Machine-learning estimates, not calculations

4H-SiC, selenium atom occupying a silicon site next to an extra, interstitial nitrogen atom
functional: ML-estimated HSE06
complex binding energy, Se_Si(+2) + N_i(0) → Se_Si–N_i(+2): 0.2 eV

wurtzite AlN (P63mc), C_N substitution next to a Zn_Al substitution
functional: estimated HSE06
remark: shallow levels aren't counted
transition level above valence band (+2/0): 1.11 eV

rutile TiO2 (P42/mnm), As_Ti-C_O pair
functional: ML-HSE06
binding energy for As_Ti(-1) + C_O(-2) → As_Ti–C_O(-3): 0.18 eV

monoclinic HfO2 (P21/c), interstitial Co atom and an interstitial H atom on neighbouring sites
functional: ML-HSE06
binding energy (attraction positive) for Co_i(+1) + H_i(+1) → Co_i–H_i(+2): -0.01 eV

zinc-blende InP, single B atom replacing In adjacent to one Fe atom in place of a host In atom
functional: ML-predicted HSE06
binding energy of the complex formed via B_In(0) + Fe_In(0) → B_In–Fe_In(0): -0.02 eV

Al2O3 (C2/m), Mo interstitial in charge state 0, θ-phase
functional: estimated r2SCAN
hopping barrier for long-range diffusion: 0.49 eV

monoclinic ZrO2, vacancy of O next to interstitial N
functional: ML-HSE06
remark: shallow levels aren't counted
transition level above valence band (+4/+3): 1.4 eV

Si-I, N_i interstitial beside Be at a Si site
functional: ML-predicted HSE06
binding energy (Fermi level at mid-gap): 1.67 eV